Formula & Space group & Theory & Direct optical absorption coefficient α at λ = 589 nm [per μm] \\
\hline
Sr5CaS6 & C2/m & ML-r²SCAN+rVV10 shifted to the HSE06 gap & 0.0 \\
C8O6Br2Cl2PtN4 & P21/c & ML-r²SCAN+rVV10 shifted to the HSE06 gap & 0.0 \\
Tl2SnGeBr6 & Cm & ML-r²SCAN+rVV10 shifted to the HSE06 gap & 0.0 \\
Li2Fe2Se3S & C2/c & ML-r²SCAN shifted to the HSE06 gap & 1.4 \\
CaAsO2Br & P21/m & ML-r²SCAN shifted to the HSE06 gap & 0.0 \\
Sr3Te6As12O44 & R32 & ML-r²SCAN shifted to the HSE06 gap & 0.0 \\
TiAsO4 & Cm & ML-r²SCAN+U shifted to the HSE06 gap & 0.0 \\
Ba3TeO6 & P-1 & ML-r²SCAN shifted to the HSE06 gap & 0.0 \\
RhAsS4 & C2/m & ML-r²SCAN+rVV10 shifted to the HSE06 gap & 14.2 \\
HfGeS4O16 & C2 & ML-r²SCAN+rVV10 shifted to the HSE06 gap & 0.0 \\
MgHfF6 & Cm & ML-r²SCAN+U+rVV10 shifted to the HSE06 gap & 0.0 \\
Tl2CoO2 & P-3m1 & ML-r²SCAN+U shifted to the HSE06 gap & 10.3 \\
Nd3S2Br5 & P21/c & ML-r²SCAN+rVV10 shifted to the HSE06 gap & 0.0 \\
NbICl3 & Immm & ML-r²SCAN+rVV10 shifted to the HSE06 gap & 0.2 \\
K4Rb4Si4TeSe8S3 & C222 & ML-r²SCAN+rVV10 shifted to the HSE06 gap & 0.0 \\
ErNi2ScO5 & Pmc21 & ML-r²SCAN+U shifted to the HSE06 gap & 0.0 \\